ML-r2SCAN with hybrid band edges predicts that the a-La₀.₇P₀.₃O₁.₈–Si₃Ge interface (remark: a learned potential made the glass; this method failed a lab check) has a conduction band offset (CBO, barrier for electrons) of 2.89 eV.

ML-r2SCAN with hybrid band edges predicts that the a-Y₀.₆Er₀.₄O₁.₅–InSb interface (remark: a learned potential made the glass; this method failed a lab check; 4f levels left out) has a conduction band offset (CBO, barrier for electrons) of 3.00 eV.

ML-r2SCAN with hybrid band edges gives the a-B₀.₇Pr₀.₃O₁.₅–GaN interface (remark: a learned potential made the glass; this method failed a lab check; 4f levels left out) a conduction band offset (CBO, barrier for electrons) of 3.23 eV.

ML-r2SCAN with hybrid band edges gives the a-Sc₀.₆Sm₀.₄O₁.₈–GaN interface (remark: a learned potential made the glass; this method failed a lab check; 4f levels left out) a conduction band offset (CBO, barrier for electrons) of 1.67 eV.